At the ML-r2SCAN with HSE06 band edges level, CoSi2 on diamond(111) (remark: this method failed a lab check) shows an n-type barrier height of 4.5 eV.
At the ML-r2SCAN with HSE06 band edges level, PtIn2 on diamond(111) (remark: this method failed a lab check) shows an n-type barrier height of 4.2 eV.
At the ML-r2SCAN with HSE06 band edges level, a ZrZn/α-Ga2O3(0001) stack (remark: this method failed a lab check) shows an n-type barrier height of 0.0 eV.
According to ML-r2SCAN with HSE06 band edges, a TiPt3/diamond(100) stack (remark: this method failed a lab check) has an n-type barrier height of 4.3 eV.
According to ML-r2SCAN with HSE06 band edges, AuIn2 on ZnO(10-10) (remark: this method failed a lab check) has an n-type barrier height of 0.0 eV.
At the ML-r2SCAN with HSE06 band edges level, an YGa6/Ge(100) stack (remark: this method failed a lab check) shows an n-type barrier height of 0.3 eV.
According to ML-r2SCAN with HSE06 band edges, a Ti3Rh5/InGaP2(110) stack (remark: this method failed a lab check) has an n-type barrier height of 0.8 eV.
According to ML-r2SCAN with HSE06 band edges, a Ti2AlC/diamond(110) stack (remark: this method failed a lab check) has an n-type barrier height of 4.5 eV.
According to ML-r2SCAN with HSE06 band edges, a Pd3B/AlN(000-1) stack (remark: this method failed a lab check) has an n-type barrier height of 2.5 eV.
At the ML-r2SCAN with HSE06 band edges level, a VAu2/GaN(10-10) stack (remark: this method failed a lab check) shows an n-type barrier height of 0.8 eV.
At the ML-r2SCAN with HSE06 band edges level, a Ta2C/c-BN(001) stack (remark: this method failed a lab check) shows an n-type barrier height of 2.8 eV.
At the ML-r2SCAN with HSE06 band edges level, Pd5B2 on CdZnTe2(001) (remark: this method failed a lab check) shows an n-type barrier height of 0.8 eV.
At the ML-r2SCAN with HSE06 band edges level, a Ti3AlC2/ZnSe(110) stack (remark: this method failed a lab check) shows an n-type barrier height of 0.5 eV.
At the ML-r2SCAN with HSE06 band edges level, a ZrTe3/N-terminated diamond(110) stack (remark: this method failed a lab check) shows an n-type barrier height of 2.4 eV.
At the ML-r2SCAN with HSE06 band edges level, a ScIn3/3C-SiC(100) stack (remark: this method failed a lab check) shows an n-type barrier height of 0.3 eV.
According to ML-r2SCAN with HSE06 band edges, a Pd2Ga/4H-SiC(0001) stack (remark: this method failed a lab check) has an n-type barrier height of 1.5 eV.
According to ML-r2SCAN with HSE06 band edges, a HfGa3/6H-SiC(000-1) stack (remark: this method failed a lab check) has an n-type barrier height of 1.6 eV.
According to ML-r2SCAN with HSE06 band edges, an IrSn/BP(001) stack (remark: this method failed a lab check) has an n-type barrier height of 1.3 eV.
According to ML-r2SCAN with HSE06 band edges, a LaGe/6H-SiC(0001) stack (remark: this method failed a lab check) has an n-type barrier height of 0.8 eV.
According to ML-r2SCAN with HSE06 band edges, RhSb on Si(111), with segregated P (remark: this method failed a lab check) has an n-type barrier height of 0.4 eV.
According to ML-r2SCAN with HSE06 band edges, a Lu/AlN(000-1) stack (remark: this method failed a lab check) has an n-type barrier height of 1.6 eV.
According to ML-r2SCAN with HSE06 band edges, a HfGa2/Si(110) stack (remark: this method failed a lab check) has an n-type barrier height of 0.4 eV.
At the ML-r2SCAN with HSE06 band edges level, a TiNi2Ga/InP(110) stack (remark: this method failed a lab check) shows an n-type barrier height of 0.2 eV.
At the ML-r2SCAN with HSE06 band edges level, a Mo8P5/Si(100) stack (remark: this method failed a lab check) shows an n-type barrier height of 0.5 eV.
At the ML-r2SCAN with HSE06 band edges level, Mo2B on 6H-SiC(0001) (remark: this method failed a lab check) shows an n-type barrier height of 0.9 eV.
At the ML-r2SCAN with HSE06 band edges level, a ScAg/GaN(10-10) stack (remark: this method failed a lab check) shows an n-type barrier height of 0.6 eV.
At the ML-r2SCAN with HSE06 band edges level, Hf2Si on β-Ga2O3(-201) (remark: this method failed a lab check) shows an n-type barrier height of -0.3 eV.
At the ML-r2SCAN with HSE06 band edges level, a Pt2Si/Ge(110) stack (remark: this method failed a lab check) shows an n-type barrier height of 0.6 eV.
According to ML-r2SCAN with HSE06 band edges, a La2Ni3/diamond(111) stack (remark: this method failed a lab check) has an n-type barrier height of 4.0 eV.
At the ML-r2SCAN with HSE06 band edges level, a ScSn2/Si(111) stack (remark: this method failed a lab check) shows an n-type barrier height of 0.2 eV.
According to ML-r2SCAN with HSE06 band edges, a RhSn/Ge(111) stack (remark: this method failed a lab check) has an n-type barrier height of 0.7 eV.
At the ML-r2SCAN with HSE06 band edges level, a W/GaN(0001) stack (remark: this method failed a lab check) shows an n-type barrier height of 0.7 eV.